Rough figures, taken from calculations and perturbed at random.

For R-3 MnTiO3(01-12) on Pbca HfO2(011), approximate r2SCAN+rVV10 gives the interfacial work of separation as 1.8 J/m^2.
Density functional theory with approximate r2SCAN+rVV10 puts the interfacial work of separation for the interface between Au(001) and graphite-type C(0001) (remark: this method failed its lab check) at about 0.4 J/m^2.
Within approximate r2SCAN+rVV10, the interfacial work of separation for orthorhombic Nb2B3(010)/cubic AlP(110) (remark: this method failed a lab check: work of separation) comes to 2.95 J/m^2.
If you need the interfacial work of separation for trigonal Ge2As2Te5(0001)/cubic HfO2(111), approximate r2SCAN+rVV10 gives about 0.21 J/m^2.
In the approximate r2SCAN+rVV10 description of Pt3Sn(111) on SiO2(001) (α-cristobalite structure) (remark: this method failed a lab check: a work of adhesion's change between two substrates), the interfacial work of separation is about 1.50 J/m^2.
For a system consisting of the interface between CuZn(110) and Ti2N(101), the approximate r2SCAN+rVV10 interfacial work of separation is 2.60 J/m^2.
The short answer is that the approximate r2SCAN+rVV10 interfacial work of separation for cubic AlP(100)/tetragonal SrWO4(001) is about 1.13 J/m^2.
Note that the approximate r2SCAN+rVV10 interfacial work of separation for rhombohedral Y2C(0001)/cubic PbSe(100) (remark: this method failed a lab check: work of separation) is about 2.35 J/m^2.
